{"compound": "Rb2BaPaS4(201)", "space_group": "P2/m, #10", "method": "ML-r2SCAN", "surface energy [J/m2]": 0.35}
{"compound": "CuRhTe2", "space_group": "P-3m1, #164", "method": "ML-r2SCAN", "phonon-limited resistivity at 300 K [μΩ cm]": 31.1}